In place of calculations or measurements, all entries below give a machine-learned model's estimate of what the named method would yield. Some random noise has been added.

The short answer is that the surrogate r2SCAN relaxed separation work for the TiN(001)/ThO2(111) (fluorite structure) interface with Cl at an areal density of 10.6 nm^-2 (remark: not checked against measurements) is 0.26 J/m2.
According to surrogate r2SCAN+rVV10, the impurity-modified work of separation for the Ni(001)/polar orthorhombic hafnia-type ZrO2(100) stack with 3/4 ML of Cr between the layers (remark: this method failed a lab check: a work of adhesion's change between two substrates) equals 3.11 J/m².
The surrogate r2SCAN+rVV10 prediction for the separation energy per unit area (after relaxation, impurity kept on the side that minimizes the energy) of Au(111) bonded to zinc blende-type SiC(110) with 1.3e15 N atoms per square centimetre in between (remark: this method failed its lab check) is 0.4 J/m2.
For the Li(110)/Mo2C(111) (ζ-Fe2N structure) stack with 9.2e14 C atoms per square centimetre between the layers (remark: this method has passed no lab check, and failed one on pairs that react), we find the surrogate r2SCAN+rVV10 work of separation (relaxed, with the impurity staying on whichever surface gives the lower energy) to be 2.56 J/m2.
We consider an overlayer of Ag(111) on Al-ended Ti2AlC(0001) (211 MAX structure) with S at an areal density of 12.4 nm^-2 at the buried interface (remark: not checked against measurements), for which the surrogate r2SCAN separation energy per unit area (after relaxation, impurity kept on the side that minimizes the energy) is about 0.7 J/m².
Note on Sn(100) bonded to β-silicon nitride-type Si3N4(0001) with 1.2e15 F atoms per square centimetre in between (remark: not checked against measurements): work of separation with surrogate r2SCAN is 1.0 J/m2.
